Output of a DFT surrogate for real and hypothetical materials (not simulated directly)

MnSn2SiSe6 (R3m) was studied in ML-hybrid DFT (HSE06) (remark: without LO-TO splitting), where its highest-frequency Γ mode without LO–TO splitting equals 363 1/cm.
Ba2Ca2B3 (C2/m) was studied in ML-r²SCAN+rVV10, where its bulk modulus K equals 21.7 GPa.
Within ML-r²SCAN+rVV10, Cs2Ti3Al6Ru6AuSe9 (I4mm) is found to have a predicted energy gap of 0.00 eV.
Within ML-r²SCANh, Ca3HgSn4O12 (P4_2mc) is found to have an ε_∞ of 3.98.
Within ML-G0W0 with spin-orbit coupling, Cs2Cd3S6 (C2/c) is found to have a predicted energy gap of 3.41 eV.
Within ML-DFT (r2SCAN), a (221)-oriented surface of Ag3Os5 (Cmmm) is found to have a surface energy γ of 1.57 J/m2.
CsAsSe2 (P2_1/c) was studied in ML-DFT (r2SCAN), where its clamped-ion permittivity ε_∞ computed with the r2SCAN functional equals 5.32.
Within ML-DFT (r2SCAN), Ba3Mn56CoNi3Pb (I-4m2) is found to have a G of 42.4 GPa.
Cs14Al9Tl7F49 (Cm) was studied in ML-DFT (r2SCAN), where its formation enthalpy equals -3.26 eV atom⁻¹.
Within ML-DFT (r2SCAN), Mg9Zn2FeAu6 (C2) is found to have a bulk modulus K of 80 GPa.
Within ML-r²SCAN+D3, amorphous AsS4 (remark: a learned potential made the glass) is found to have a predicted E_g excluding tail states of 2.23 eV.
hexagonal Sr3GaN3 (0001)/tetragonal ZnP2 (001) was studied in ML-r²SCAN+rVV10 (remark: this method failed a lab check), where its work of separation W_sep equals 1.09 J/m2.
A (211)-oriented surface of GaSi28C3 (I-43m) was studied in ML-DFT (r2SCAN), where its E_vac − E_F equals 4.73 eV.
Within ML-r²SCAN+rVV10 with HSE06 band edges, Fd-3m LuRh2(110) on P63mc ZnS(10-10) [4H polytype] (remark: this method failed a lab check) is found to have an n-type SBH of 1.37 eV.
Within ML-r²SCAN+rVV10 with HSE06 band edges, 1L MoSSe (Se side down) in contact with V (110) (remark: this method failed a lab check) is found to have an n-type SBH of 0.97 eV.
Y4N2Te3 (P2_1/c) was studied in ML-r²SCAN+rVV10, where its hole mass equals 0.52 m_e.
amorphous Sn75Mg13W12 oxide was studied in ML-r²SCAN with HSE06's shift (remark: a learned potential made the glass; this method failed a lab check), where its predicted Tauc bandgap E_g equals 3.11 eV.
Within ML-DFT (r2SCAN), Nb in an hcp Co matrix (T = 800 K) is found to have a free energy of solute segregation to grain boundaries of -0.48 eV.
Hf2CoPdSn2 (P3m1) was studied in ML-hybrid DFT (HSE06), where its predicted energy gap equals 0.00 eV.
Within ML-DFT (r2SCAN), the neutral O vacancy (V_O) in Sr7Ta8O24 (Pm-3m) (O-rich chemical potentials) is found to have an E_f of 6.78 eV.
Within ML-r²SCAN+rVV10, bilayer Nb2AgF12 (remark: this method failed a lab check) is found to have an ideal work of separation of 0.255 J/m2.
C19H13ClN2O2 (P-1) was studied in ML-r²SCAN+rVV10, where its formation enthalpy equals -0.07 eV atom⁻¹.
Within ML-r²SCAN+rVV10, non-crystalline 53.7WO3-22La2O3-24.4TeO2 (mol%) (remark: a learned potential made the glass) is found to have a ρ of 6.12 g/cm3.
the junction between La0.5Bi0.5ScO3 and YScO3 (substrate: PrGaO3(001)) was studied in an ML model of a dielectric-dependent hybrid + SOC (remark: this method failed a lab check), where its valence band offset E_v(first layer) − E_v(second layer) equals 0.91 eV.